At the ML-r2SCAN+rVV10 level, glassy yttrium zirconium aluminum hafnium oxide (Y₀.₃₇Zr₀.₃₃Al₀.₂₁Hf₀.₀₉O₁.₇₁) (remark: a learned potential made the glass) shows a mass density of 5.4 g/cm^3.
At the ML-r2SCAN+rVV10 level, Th3P4-type Th₃Sb₄ (T = 300 K) shows a κL (isotopically pure) of 3.2 W m⁻¹ K⁻¹.
At the ML-HSE06 + SOC level, the MgSTe (Te content 12.5%)/InGaAs (In content 56.25%) heterojunction on InAs(001) (remark: this method failed a lab check) shows a CBM of the second layer relative to the first layer of -1.3 eV.
According to ML-HSE06, a (010)-oriented surface of CdC₁₂Si₂H₁₀Br₂ [P1̄, no. 2] (from the bulk band edges) has an ionization energy of 6.0 eV.
According to ML-r2SCAN+rVV10, Sb(0001) bonded to Sr₂TiO₄(001) (K2NiF4 structure) (remark: this method failed a lab check) has a reversible work per unit area to separate the interface into two free surfaces of 0.4 J m-2.
According to ML-r2SCAN+rVV10, the V_{Na}⁰ defect in Na₂In₃GaS₅ [C2/m, no. 12] (Na-rich regime) has a formation enthalpy of 2.9 eV.
According to ML-r2SCAN, LuGaO [C2, no. 5] has an intraband plasma frequency of 3.8 eV.
At the ML-HSE06 level, the (101) surface of AlBN2 [I-42d] (from the bulk band edges) shows an ionization energy of 7.2 eV.
According to ML-r2SCAN+U, PdMn(WO₄)₂ [P3̄m1, no. 164] has a predicted bandgap of 1.6 eV.
According to ML-r2SCAN+rVV10 with HSE06 band edges, the Li_{Zn} defect in ordered Cd₀.₈₇₅Zn₀.₁₂₅Te [F4̄3m, no. 216] (at the chemical potential limit most favorable to the defect) (remark: further charges may be stable) has a formation energy (EF = Eg/2) of 0.0 eV.
According to ML-HSE06, ordered Hf₀.₅Ti₀.₅S₂ [P3̄m1, no. 164] has a predicted bandgap of 1.0 eV.
At the ML-r2SCAN level, YbNiZr2 [Cmcm] shows a shear elastic modulus of 32 GPa.
At the ML-r2SCAN+rVV10 level, glassy zirconium niobium oxide (Zr₀.₆₆Nb₀.₃₄O₂.₁₇) (remark: a learned potential made the glass) shows a Young's modulus of elasticity of 118 GPa.
According to ML-r2SCAN, the ReO₃–O-terminated diamond(001) interface has an interface energy of -2.9 J m-2.
At the ML-G0W0 with spin-orbit coupling level, K₂LaNpTe₄ [P2/m, no. 10] shows a predicted bandgap of 1.8 eV.
At the ML-r2SCAN level, a (301̄)-oriented surface of Ra(O₂)₂ [C2/c, no. 15] shows a surface energy of 0.3 J m-2.
At the ML-r2SCAN level, USb2 [P42/mnm] shows a predicted bandgap of 0.0 eV.
At the ML-r2SCAN+U level, a (100)-oriented surface of melilite-type Ba₂CoGe₂O₇ (from the bulk band edges) shows an ionization energy of 5.5 eV.
According to ML-r2SCAN, YTi₃Pb₂ [C2/m, no. 12] has a predicted bandgap of 0.0 eV.
According to ML-r2SCAN, glassy Si₂₄Al₁₁.₄Ba₂.₇O₅₀.₁N₁₁.₈ (remark: a learned potential made the glass) has an εs of 6.7.
At the ML-r2SCAN level, YRhZn₅ [P4/mmm, no. 123] shows an intraband plasma frequency of 5.1 eV.
According to ML-r2SCAN+rVV10, the (001) surface of Cs3SbSe4 [Pnma] (from the bulk band edges) has an ionization energy of 4.5 eV.
At the ML-DD-RSH-CAM level, interstitial H in SrMoO4 [I41/a] (remark: further charges may be stable) shows a (+/0) defect level above the top of the valence band of 4.8 eV.
According to ML-r2SCAN+rVV10 with HSE06 band edges, hexagonal Ta₅N₆(101̄0)/orthorhombic AlGaN₂(010) [wurtzite (10-10)] (remark: this method failed a lab check) has an n-type Schottky barrier height of 1.8 eV.